Formula; Space group; Case; Functional; Remark; ε(0/-1) − E_v [eV]
tin cobalt sulfide (SnCoS₃); P2₁/c; N on the S site; ML-HSE06 hybrid DFT; further charges may be stable; 0.28
InAsSe4; I-4; Se vacancy; ML-r2SCAN+rVV10 with HSE06 band edges; further charges may be stable; 1.48
yttrium gallium oxide (YGaO₃); Pnma; Cr on the Ga site; ML-HSE06 hybrid DFT; further charges may be stable; 5.23
silver magnesium indium sulfide (AgMg₂InS₄); I4̄2m; Cu on the Mg site; ML-r2SCAN with HSE06 band edges; further charges may be stable; 1.41